Estimates for ideal, clean interfaces

* trigonal CaMg2N2(0001) covered by orthorhombic Pd3S(001): surrogate r2SCAN+rVV10 (remark: this method failed a lab check: work of separation) ideal work of separation 1.62 J m-2
* trigonal CaMg2Sb2(0001) covered by trigonal CaI2(0001): surrogate r2SCAN+rVV10 ideal work of separation 0.24 J m-2
* zircon-type CaCrO4(100) covered by orthorhombic ZnCl2(100): surrogate r2SCAN+rVV10 ideal work of separation 0.76 J m-2
* trigonal TiTe2(0001) covered by hexagonal TaSi2(10-10): surrogate r2SCAN+rVV10 ideal work of separation 1.31 J m-2
* loellingite FeAs2(010) covered by orthorhombic RuP2(010): surrogate r2SCAN+rVV10 ideal work of separation 3.56 J m-2
* monoclinic HfO2(10-1) covered by hexagonal Cr2AlC(0001): surrogate r2SCAN+rVV10 (remark: this method failed a lab check: work of separation) ideal work of separation 2.01 J m-2
* film of La(111) on ζ-Fe2N-type W2C(111): surrogate r2SCAN+rVV10 (remark: this method has passed no lab check, and failed one on pairs that react) ideal work of separation 3.03 J m-2
* hexagonal Cr2AlC(0001) covered by body-centered cubic Li(110): surrogate r2SCAN+rVV10 ideal work of separation 2.2 J m-2
* Pnnm Zr2Se(010) on R-3m YOF(01-12): surrogate r2SCAN+rVV10 (remark: this method failed a lab check: work of separation) ideal work of separation 1.54 J m-2
* anti-ThCr2Si2-type Gd2BiO2(103) covered by orthorhombic RuB2(100): surrogate r2SCAN+rVV10 ideal work of separation 2.02 J m-2
* rhombohedral CaPdF6(01-12) covered by cubic BeSe(110): surrogate r2SCAN+rVV10 ideal work of separation 0.83 J m-2
* P6222 NbGe2(0001) on R-3m Bi2Te3(0001): surrogate r2SCAN+rVV10 (remark: this method failed a lab check: work of separation) ideal work of separation 0.94 J m-2
* γ-Sr2GeSe4(010) covered by monoclinic As2Te3(001): surrogate r2SCAN+rVV10 ideal work of separation 0.41 J m-2
* tetragonal Si3Ge(112) [diamond structure (110)] covered by cubic NiAl(110): surrogate r2SCAN+rVV10 (remark: this method failed a lab check: work of separation) ideal work of separation 2.47 J m-2
* Fe2P-type Pd2Si(11-21) covered by tetragonal TiAl(101): surrogate r2SCAN+rVV10 ideal work of separation 3.52 J m-2
* orthorhombic Al4CO4(010) covered by hexagonal Ho(10-10): surrogate r2SCAN+rVV10 (remark: this method failed a lab check: work of separation) ideal work of separation 2.08 J m-2
* P4/mbm Mo3B2(201) on R-3m Ba2NF(10-14): surrogate r2SCAN+rVV10 (remark: this method failed a lab check: work of separation) ideal work of separation 1.75 J m-2
* CsCl-type PrMg(110) covered by hexagonal Ru(10-10): surrogate r2SCAN+rVV10 ideal work of separation 3.76 J m-2
* hexagonal TaB2(10-11) covered by hexagonal NbN(10-12): surrogate r2SCAN+rVV10 ideal work of separation 3.61 J m-2
* film of Ca(001) on rock salt-type BaO(001): surrogate r2SCAN+rVV10 (remark: this method failed a lab check: a work of adhesion's change between two substrates) ideal work of separation 0.87 J m-2
* P41212 Ti5Si4(001) on P-4m2 InGaSb2(100) [zincblende (110)]: surrogate r2SCAN+rVV10 (remark: this method failed a lab check: work of separation) ideal work of separation 1.89 J m-2
* hexagonal SrPd5(0001) covered by hexagonal ZrNi3(0001): surrogate r2SCAN+rVV10 ideal work of separation 4.24 J m-2
* monoclinic CuAl(10-1) covered by hexagonal NbN(10-11): surrogate r2SCAN+rVV10 ideal work of separation 3.03 J m-2
* R-3m Bi4Se3(0001) on Fd-3m YPt2(111): surrogate r2SCAN+rVV10 ideal work of separation 2.48 J m-2
* I4/mmm Sm2O2Te(103) on I4/mmm Bi2O2Se(103): surrogate r2SCAN+rVV10 ideal work of separation 1.38 J m-2
* Pm-3n Mo3Ga(100) on P213 CoSi(100): surrogate r2SCAN+rVV10 ideal work of separation 3.8 J m-2
* Ti(0001) on Nb2C(01−11) (anti-CdI2 structure): surrogate r2SCAN+rVV10 (remark: this method has passed no lab check, and failed one on pairs that react) ideal work of separation 4.32 J m-2
* rhombohedral KLaTe2(10-14) covered by α-Al(111): surrogate r2SCAN+rVV10 (remark: this method failed a lab check: work of separation) ideal work of separation 0.53 J m-2
* orthorhombic InBr(010) covered by cubic Pd13Te3(100): surrogate r2SCAN+rVV10 (remark: this method failed a lab check: work of separation) ideal work of separation 1.43 J m-2
* tetragonal TaRu(110) covered by monoclinic TiO(20-1): surrogate r2SCAN+rVV10 ideal work of separation 3.21 J m-2
* I4/mmm WSi2(001) on Pm-3m ZrRu(100): surrogate r2SCAN+rVV10 ideal work of separation 5.45 J m-2
* CuPd(110) on Sc-ended ScB2(11−21) (aluminium diboride structure): surrogate r2SCAN+rVV10 (remark: this method has passed no lab check, and failed one on pairs that react) ideal work of separation 2.93 J m-2